ML-r2SCAN predicts that YAlSi2 (P-3m1) has a shear modulus of 41.8 GPa. ML-r2SCAN+rVV10 predicts that Pd (111) on top of rock salt-type HfN (001) (remark: this method failed a lab check) has a work of separation of 4.10 J/m². ML-r2SCAN predicts that tetragonal Be8 C5 Si1 (P-4m2, tetragonal) has an electronic permittivity of 7.13. ML-r2SCAN+rVV10 predicts that Sr4Ag3Bi2Pt5 (P-62m) has a predicted band gap of 0.00 eV. ML-r2SCAN+rVV10 predicts that triclinic ordered Sr0.5Ca0.5C2N2O4 (P-1, triclinic) has a predicted band gap of 3.36 eV. ML-r2SCAN+rVV10 with HSE06 band edges gives I41md TaP(001) on P4/nmm NdOCl(001) (remark: this method failed a lab check; 4f levels left out) an electron barrier of 1.64 eV. ML-r2SCAN predicts that a neutral vanadium-site vacancy (v_V) in hexagonal Ag1 C3 V4 (P63/mmc, hexagonal) (V-rich) has a formation energy of 3.19 eV. ML-r2SCAN+rVV10 with HSE06 band edges gives a PdBi2 contact to 1L-Sb2Te3 (remark: this method failed a lab check) an electron barrier of -0.26 eV. ML-r2SCAN gives triclinic Ca1 F6 Pu1 (P-1, triclinic) a hole mass of 25.5 m_e. ML-r2SCAN+rVV10 gives amorphous Al55Si25B11Y9 oxide (remark: a learned potential made the glass) a formation energy of -3.12 eV/atom. ML-r2SCAN+rVV10 gives Ba2SnBi2 (Cmc21) a bulk modulus of 28.2 GPa. ML-r2SCAN+rVV10 gives the Al (100)/ZnGa2O4 (100) interface (remark: this method failed a lab check) a work of separation of 2.49 J/m². ML-r2SCAN gives tetragonal Ge1 N2 Nb1 O4 Ta1 (P-4m2, tetragonal) a shear modulus of 127 GPa. ML-r2SCAN+rVV10 gives trigonal Ni4 Si1 Zn1 (P-3m1, trigonal) a bulk modulus of 209 GPa. ML-r2SCAN+rVV10 with HSE06 band edges gives W (110) on top of Sr-terminated orthorhombic perovskite-type SrSnO3 (010) an electron barrier of -0.17 eV. ML-r2SCAN+D3 gives amorphous As33Ge25Se17S25 (remark: a learned potential made the glass) a predicted gap without tail states of 1.56 eV.